Estimates, from a fitted model

Columns: ML-estimated band-gap energy [eV]; ML-estimated highest phonon frequency [cm⁻¹]; ML-estimated formation enthalpy [eV per atom]; ML-estimated incompressibility [gigapascals]; ML-estimated thermal conductivity [W/(m K)]
AlP0.914O0.086: 2.1 509 -0.91 90 14.4
SrZnGeSe4: 2.5 301 -1.06 35.4 1.04
N3O12Se2 (R-3, No. 148): 4.3 1545 -0.35 16.3 1.72
Zn1.034S0.066Ga1.8Ti0.1O4 (Fd-3m, No. 227): 4.4 745 -2.20 188 6.0
PSBr: 2.7 536 -0.36 11.9 2.26
Ag0.01Cu2.99AsSe3S: 0.78 309 -0.19 71 1.74
MgSnSb2 (I-42d): 0.70 264 -0.21 43.6 3.96
GeP2Se3S3: 2.2 577 -0.27 13.9 1.97